Estimates, from a fitted model

Each compound, then its ML-estimated band gap [eV]
Sr0.1Ca0.9Br2 is 6.43
Cu2CdGe0.98Sn0.02S4 is 1.97
Bi5AgTe8 is 0.21
SiTe1.7S0.3 is 1.55
AgScSiS4 is 2.47
MoS1.03Se0.97 is 1.67
CeTe1.7Sb0.25 is 0.63
In2S2.7Se0.3 is 2.03
In0.36Ga0.64Sb is 0.44
AlAs0.5Sb0.5 is 1.69
Sr3Bi1.06N0.97C0.005O0.045 is 0.87
RbErCr2Te3Se2 is 0.49
SrPr2NiO5 is 2.27
AgTe12 is 0.53
Al0.2In0.8N is 1.63
Na0.04Ag0.96AlSiS4 is 3.60
Ga0.78Sb1.22Se0.15 is 0.64
Cu6PS5Cl0.41Br0.59 is 2.21
LiFeNO3 is 2.18
YBr0.2Cl2.8 is 6.00
SiAl7RhO8 is 3.74
Mg1.01Ti0.99N2 (space group Fm-3m, #225) is 1.93
Sn0.98Fe0.02Se2 is 1.14
AsAuSe4 is 1.19